Approximate values: calculated results with some random noise added.

Approximate HSE puts the (+/2+) CTL above the VBM for the Si_In–Mg_In center in bixbyite In2O3 (remark: the host may rearrange around Mg_In–Si_In(+2)) at 0.7 eV.
System: the N_O–Al_Ga center in beta-Ga2O3 (remark: Al_Ga–N_O(+5) may not be converged; Al_Ga–N_O(+4) has rearranged away from the named sites; the host may rearrange around Al_Ga–N_O(+4); the host may rearrange around Al_Ga–N_O(+5)); functional: approximate r²SCAN; (4+/5+) CTL above the VBM: about -0.46 eV.
Approximate PBE0 puts the (0/+) CTL above the VBM for the Va_O–N_O center in rock-salt MgO at about 3.58 eV.
Modelling the P_Si–B_Si center in sinoite (Si2N2O) (remark: some electrons of B_Si–P_Si(-4) may be the host's own; B_Si–P_Si(-4) may not be converged; the host may rearrange around B_Si–P_Si(-4)) with approximate HSE, one finds that the (4-/2-) CTL above the VBM is about 6.2 eV.
The approximate HSE functional places the (+/2+) CTL above the VBM for the S_Si–S_Si center in diamond cubic Si at about 0.7 eV.
With approximate PBE0, the (5-/3-) CTL above the VBM for a vacancy of Zr next to interstitial H in monoclinic ZrO2 (P21/c) (remark: the host may rearrange around v_Zr–H_i(-5); v_Zr–H_i(-5) may not be converged; at or just beyond a band edge in HSE06) is 5.98 eV.
In approximate HSE, the (+/2+) CTL above the VBM associated with the Ge_Si–Au_Si center in diamond cubic Si (remark: at or just beyond a band edge in HSE06) is -0.19 eV.
Note that the approximate HSE (+/2+) CTL above the VBM for the Va_O–Mg_Si center in alpha-quartz SiO2 (remark: the host may rearrange around Mg_Si–v_O(+2); a lower state of Mg_Si–v_O(+2) may be missing; Mg_Si–v_O(+2) may not be converged) is about 1.08 eV.
Modelling the S_O–S_O center in monoclinic Ga2O3 (remark: S_O–S_O(+4) may not be converged; the host may rearrange around S_O–S_O(+4)) with approximate HSE, one finds that the (2+/4+) CTL above the VBM is about 0.29 eV.
The entry for the H_i–C_O center in monoclinic HfO2 (P2_1/c) records the approximate HSE (+/3+) CTL above the VBM as about 2.4 eV.
